A machine-learned model estimated all of the following values to approximate the stated functional; they are not calculations or measurements. Some random noise has been added.

Density functional theory with surrogate HSE06 puts the neutral complex binding energy for an interstitial Cl atom and a single B interstitial in adjacent positions in the wurtzite AlN lattice at 4.5 eV.
For the bulk-to-interface segregation energy of the amorphous Ta0.9Nb0.1O2.5/Si(001) interface with the vanadium interstitial (remark: an idealized interface; a learned potential made the glass), surrogate r2SCAN yields 0.1 eV.
At the surrogate r2SCAN level, the relaxed work of separation (impurity left on the energetically preferred surface) for a film of Re(0001) on Pb-ended PbTiO3(100) (tetragonal perovskite structure) with S at an areal density of 7.7 nm^-2 at the interface (remark: not checked against measurements) is 0.12 J/m².
Density functional theory with surrogate r2SCAN puts the interface segregation energy (lowest-energy interface site minus semiconductor bulk site) for the Sc_i defect sitting between the Cr3Si film and the Si(110) surface (remark: an idealized interface) at -2.7 eV.
The predicted neutral-state binding energy for a complex of a single Sn atom replacing Si and Ru on a host lattice site at nearest-neighbour separation in Si (Fd-3m), using surrogate HSE06, is 0.1 eV.
With exchange and correlation described by surrogate r2SCAN, the work of adhesion (energy per area to part the interface into relaxed surfaces, leaving the impurity where the energy is lower) for Mg(0001) in contact with LaB6(111) (calcium hexaboride structure) across an interface containing 11.8 atoms of Zr per square nanometre (remark: not checked against measurements) is 2.0 J/m².
